Formula	Space group	System	Theory	Remark	(+1/0) donor level above the valence band [eV]
NdS2Tl	#166	sulfur-site vacancy	ML-DD-RSH-CAM	further charges may be stable; 4f levels left out	1.57
lanthanum gallate	#167	substitutional fluorine on the oxygen site	ML-r²SCAN with HSE06 band edges	further charges may be stable	5.36
As4Sr3	#43	substitutional iron on the arsenic site	ML-r²SCAN+rVV10 with HSE06 band edges	further charges may be stable	0.39
HO8RbV2Zn2	#2	oxygen self-interstitial	ML-hybrid DFT (HSE06)	further charges may be stable	1.26
GeMg2P4Sn	#82	substitutional gallium on the tin site	ML-hybrid DFT (HSE06)	further charges may be stable	0.13
tungsten sulfoselenide	#187	interstitial phosphorus atom	ML-r²SCAN+rVV10 with HSE06 band edges	further charges may be stable	0.46
HfN2Sr	#166	substitutional ytterbium on the hafnium site	ML-r²SCAN with HSE06 band edges	further charges may be stable	0.11
ordered Ga0.75In0.25P	#215	phosphorus-on-indium antisite defect	ML-DD-RSH-CAM	further charges may be stable	1.41
RaSiSe3	Pnma	Se vacancy	ML-DD-RSH-CAM	further charges may be stable	1.37
YMg3N3	R3m	O on N's site	ML-r²SCAN with HSE06 band edges	further charges may be stable	2.86
TlTaO3	P41212	Ta vacancy	ML-hybrid DFT (HSE06)	further charges may be stable	0.16
Ba2Ga2MgP4	#12	substitutional aluminum on the magnesium site	ML-hybrid DFT (HSE06)	further charges may be stable	0.90
P2S7	#14	substitutional bromine on the sulfur site	ML-r²SCAN+rVV10 with HSE06 band edges	further charges may be stable	1.62
Sb2O3	Pccn	Sm on Sb's site	ML-r²SCAN with HSE06 band edges	further charges may be stable; 4f levels left out	0.44
MnSi4P5	P1	Ge on P's site	ML-r²SCAN+rVV10 with HSE06 band edges	further charges may be stable	0.28
wurtzite-stannite CdCu2Se4Si	-	substitutional phosphorus on the silicon site	ML-r²SCAN with HSE06 band edges	further charges may be stable	1.12
S3Si8P14	P21/c	P vacancy	ML-hybrid DFT (HSE06)	further charges may be stable	0.62
InAl3N4	P3m1	In vacancy	ML-r²SCAN with HSE06 band edges	further charges may be stable	1.06
O2RbTm	#166	substitutional fluorine on the oxygen site	ML-hybrid DFT (HSE06)	further charges may be stable; 4f levels left out	5.22
CdSeTe4Zn4	#44	substitutional aluminum on the zinc site	ML-DD-RSH-CAM	further charges may be stable	2.38
Mg2OS	I-42d	interstitial H	ML-hybrid DFT (HSE06)	further charges may be stable	3.25
Pt2Se3Tl	#164	substitutional iodine on the selenium site	ML-DD-RSH-CAM	further charges may be stable	0.69
K2Ca6Si4O15	P2/c	C on O's site	ML-DD-RSH-CAM	further charges may be stable	3.51
Gd2Mo3O30W3Y6	#142	molybdenum-on-yttrium antisite defect	ML-r²SCAN with HSE06 band edges	further charges may be stable	3.05
AuAlTe2	Ibam	interstitial Cu	ML-DD-RSH-CAM	further charges may be stable	1.61
MoN4SrZn2	#7	substitutional iron on the zinc site	ML-hybrid DFT (HSE06)	further charges may be stable	1.57
Bi3InSe8Sn2	#12	substitutional zirconium on the indium site	ML-r²SCAN+rVV10 with HSE06 band edges	further charges may be stable	0.64
Se5Th2	#60	substitutional fluorine on the selenium site	ML-r²SCAN with HSE06 band edges	further charges may be stable	0.96
tellurium dioxide	#13	substitutional fluorine on the tellurium site	ML-r²SCAN+rVV10 with HSE06 band edges	further charges may be stable	0.89
F6NiZr	#67	nickel self-interstitial	ML-r²SCAN with HSE06 band edges	further charges may be stable	4.78
wurtz-stannite AgCd2GaS4	-	substitutional silicon on the gallium site	ML-DD-RSH-CAM	further charges may be stable	2.78